Estimates for ideal, clean interfaces

{"compound": "hexagonal Ti3Se4(10-10) on top of zircon-type CaCrO4(101)", "method": "ML-estimated r2SCAN+rVV10", "remark": "this method failed a lab check: work of separation", "work of separation W_sep [J/m2]": 1.9}
{"compound": "L21 Co2FeAl(110) on top of C-type Pr2O3(110)", "method": "ML-estimated r2SCAN+rVV10", "remark": "this method failed a lab check: work of separation", "work of separation W_sep [J/m2]": 1.7}
{"compound": "hexagonal WN(10-10) on top of cubic GaN(110)", "method": "ML-estimated r2SCAN+rVV10", "remark": "this method failed a lab check: work of separation", "work of separation W_sep [J/m2]": 1.1}
{"compound": "fcc Pb(100) on top of TiSi2(010) (Cmcm)", "method": "ML-estimated r2SCAN+rVV10", "work of separation W_sep [J/m2]": 1.7}
{"compound": "α-Ti3AlC2(0001) on top of cubic Fe(111)", "method": "ML-estimated r2SCAN+rVV10", "work of separation W_sep [J/m2]": 4.2}
{"compound": "B27-TiB(001) on top of rock-salt MgO(100)", "method": "ML-estimated r2SCAN+rVV10", "remark": "this method failed a lab check: work of separation", "work of separation W_sep [J/m2]": 2.2}
{"compound": "bcc Nb(111) on top of trigonal Ta2C(0001)", "method": "ML-estimated r2SCAN+rVV10", "work of separation W_sep [J/m2]": 4.3}
{"compound": "anti-ThCr2Si2-type Gd2BiO2(001) on top of hexagonal V2AlC(0001)", "method": "ML-estimated r2SCAN+rVV10", "work of separation W_sep [J/m2]": 3.2}
{"compound": "orthorhombic PdSi(101) on top of cubic RhSi(100)", "method": "ML-estimated r2SCAN+rVV10", "work of separation W_sep [J/m2]": 2.3}
{"compound": "hexagonal Ti5Si3(0001) on top of B2 TbMg(100)", "method": "ML-estimated r2SCAN+rVV10", "work of separation W_sep [J/m2]": 2.7}
{"compound": "L12 HfIr3(110) on top of cubic ScAl3(110)", "method": "ML-estimated r2SCAN+rVV10", "work of separation W_sep [J/m2]": 6.2}
{"compound": "hexagonal SrCuAs(0001) on top of rhombohedral BaTiF6(11-20)", "method": "ML-estimated r2SCAN+rVV10", "work of separation W_sep [J/m2]": 0.8}
{"compound": "bcc V(100) on top of tetragonal Pr2O2Te(103)", "method": "ML-estimated r2SCAN+rVV10", "remark": "this method failed a lab check: work of separation", "work of separation W_sep [J/m2]": 1.9}
{"compound": "fcc Au(111) on top of orthorhombic V6Si5(110)", "method": "ML-estimated r2SCAN+rVV10", "work of separation W_sep [J/m2]": 2.8}
{"compound": "P63/mmc Ta4AlC3(0001) on C2/m Ga4GeO8(20-1)", "method": "ML-estimated r2SCAN+rVV10", "remark": "this method failed a lab check: work of separation", "work of separation W_sep [J/m2]": 3.5}
{"compound": "Fm-3m Ir(111) on R-3c PrAlO3(0001)", "method": "ML-estimated r2SCAN+rVV10", "remark": "this method failed a lab check: work of separation", "work of separation W_sep [J/m2]": 1.3}
{"compound": "Y(0001) in contact with NaF(110) (rock salt structure)", "method": "ML-estimated r2SCAN+rVV10", "remark": "this method failed a lab check: a work of adhesion's change between two substrates", "work of separation W_sep [J/m2]": 0.9}
{"compound": "cubic HoTl(100) on top of tetragonal Nb5Si3(100)", "method": "ML-estimated r2SCAN+rVV10", "work of separation W_sep [J/m2]": 3.4}
{"compound": "tetragonal Co2B(101) on top of cubic CoAl(111)", "method": "ML-estimated r2SCAN+rVV10", "work of separation W_sep [J/m2]": 4.7}
{"compound": "cubic LaH2(111) on top of hexagonal Co(0001)", "method": "ML-estimated r2SCAN+rVV10", "work of separation W_sep [J/m2]": 2.4}
{"compound": "rhombohedral MoS2(0001) on top of cubic GeTe(100)", "method": "ML-estimated r2SCAN+rVV10", "work of separation W_sep [J/m2]": 0.3}
{"compound": "P63/mmc Nb2GaC(0001) on I4/mcm TiSb2(101)", "method": "ML-estimated r2SCAN+rVV10", "work of separation W_sep [J/m2]": 3.5}
{"compound": "tetragonal CoPt(101) on top of tetragonal YPO4(100)", "method": "ML-estimated r2SCAN+rVV10", "remark": "this method failed a lab check: work of separation", "work of separation W_sep [J/m2]": 0.6}
{"compound": "rhombohedral PdCoO2(01-12) on top of Ruddlesden-Popper Ba2ZrS4(110)", "method": "ML-estimated r2SCAN+rVV10", "remark": "this method failed a lab check: work of separation", "work of separation W_sep [J/m2]": 1.2}